{"compound": "RbPH4", "space_group": "Cmcm", "method": "ML-r2SCAN shifted to the HSE06 gap", "refractive index at 589 nm": 1.7}
{"compound": "Ag2GeO3", "space_group": "P212121", "method": "ML-r2SCAN shifted to the HSE06 gap", "refractive index at 589 nm": 2.3}
{"compound": "Ag2F6Pu", "space_group": "Immm, No. 71", "method": "ML-r2SCAN shifted to the HSE06 gap", "refractive index at 589 nm": 1.8}
{"compound": "FH2KMg", "space_group": "P4/mmm, No. 123", "method": "ML-r2SCAN shifted to the HSE06 gap", "refractive index at 589 nm": 1.7}
{"compound": "Cs2O3RbTl", "space_group": "C2/m, No. 12", "method": "ML-r2SCAN+rVV10 shifted to the HSE06 gap", "refractive index at 589 nm": 2.0}
{"compound": "C11H11NBr3S", "space_group": "P-1", "method": "ML-r2SCAN+rVV10 shifted to the HSE06 gap", "refractive index at 589 nm": 2.0}
{"compound": "Cl3IU", "space_group": "Pmma, No. 51", "method": "ML-r2SCAN+rVV10 shifted to the HSE06 gap", "refractive index at 589 nm": 2.1}
{"compound": "Cu3NaS2", "space_group": "R-3m, No. 166", "method": "ML-r2SCAN+rVV10 shifted to the HSE06 gap", "refractive index at 589 nm": 2.8}
{"compound": "FeInO4", "space_group": "Cmmm, No. 65", "method": "ML-r2SCAN+U shifted to the HSE06 gap", "refractive index at 589 nm": 3.6}
{"compound": "Br7K3Pb2", "space_group": "I4/mmm, No. 139", "method": "ML-r2SCAN+rVV10 shifted to the HSE06 gap", "refractive index at 589 nm": 2.1}
{"compound": "BaVCl5", "space_group": "P212121", "method": "ML-r2SCAN+U shifted to the HSE06 gap", "refractive index at 589 nm": 1.9}
{"compound": "Ac4Ca2Np3O24Sm2Tb", "space_group": "P4/mmm, No. 123", "method": "ML-r2SCAN shifted to the HSE06 gap", "refractive index at 589 nm": 2.3}
{"compound": "BeSi2Te", "space_group": "R3m, No. 160", "method": "ML-r2SCAN+rVV10 shifted to the HSE06 gap", "refractive index at 589 nm": 3.6}
{"compound": "kesterite copper magnesium tin sulfide", "method": "ML-r2SCAN+rVV10 shifted to the HSE06 gap", "refractive index at 589 nm": 3.1}
{"compound": "BiBrCl8Cs2", "space_group": "Immm, No. 71", "method": "ML-r2SCAN shifted to the HSE06 gap", "refractive index at 589 nm": 2.0}
{"compound": "SrPtO3", "space_group": "P63cm", "method": "ML-r2SCAN shifted to the HSE06 gap", "refractive index at 589 nm": 2.2}
{"compound": "AlAuRuTa", "space_group": "F-43m, No. 216", "method": "ML-r2SCAN shifted to the HSE06 gap", "refractive index at 589 nm": 4.7}
{"compound": "K2LiO4Ti", "space_group": "Fddd, No. 70", "method": "ML-r2SCAN+U shifted to the HSE06 gap", "refractive index at 589 nm": 1.7}
{"compound": "K2AuBrF8", "space_group": "Immm", "method": "ML-r2SCAN shifted to the HSE06 gap", "refractive index at 589 nm": 1.6}
{"compound": "Sr2SnB6O12", "space_group": "P-1", "method": "ML-r2SCAN shifted to the HSE06 gap", "refractive index at 589 nm": 1.7}
{"compound": "manganese(II) bromide", "space_group": "R-3m, No. 166", "method": "ML-r2SCAN+U+rVV10 shifted to the HSE06 gap", "refractive index at 589 nm": 2.0}
{"compound": "AgCsNd2O4", "space_group": "Cmcm, No. 63", "method": "ML-r2SCAN shifted to the HSE06 gap", "refractive index at 589 nm": 2.1}
{"compound": "Be2Bi3Cs3", "space_group": "P21/m, No. 11", "method": "ML-r2SCAN shifted to the HSE06 gap + spin-orbit coupling", "refractive index at 589 nm": 3.3}
{"compound": "Cl8H2RbRu", "space_group": "P-1, No. 2", "method": "ML-r2SCAN+rVV10 shifted to the HSE06 gap", "refractive index at 589 nm": 2.6}
{"compound": "Na9In4Cl19", "space_group": "C2/c", "method": "ML-r2SCAN+rVV10 shifted to the HSE06 gap", "refractive index at 589 nm": 1.7}
{"compound": "F8Sc2Zn3", "space_group": "C2/m, No. 12", "method": "ML-r2SCAN+U+rVV10 shifted to the HSE06 gap", "refractive index at 589 nm": 2.1}
{"compound": "FrAs", "space_group": "P212121", "method": "ML-r2SCAN+rVV10 shifted to the HSE06 gap", "refractive index at 589 nm": 2.9}
{"compound": "Ba2F2S3Ti", "space_group": "P4/nmm, No. 129", "method": "ML-r2SCAN shifted to the HSE06 gap", "refractive index at 589 nm": 2.7}
{"compound": "ErGa3S6", "space_group": "Pnma", "method": "ML-r2SCAN shifted to the HSE06 gap", "refractive index at 589 nm": 2.5}
{"compound": "DyKS2", "space_group": "P63/mmc, No. 194", "method": "ML-r2SCAN shifted to the HSE06 gap", "refractive index at 589 nm": 2.2}
{"compound": "KNaZnSiTe4", "space_group": "I-42m", "method": "ML-r2SCAN+rVV10 shifted to the HSE06 gap", "refractive index at 589 nm": 3.0}
{"compound": "Ca9Li2Na2NpS16Sn3", "space_group": "C2/m, No. 12", "method": "ML-r2SCAN shifted to the HSE06 gap", "refractive index at 589 nm": 2.6}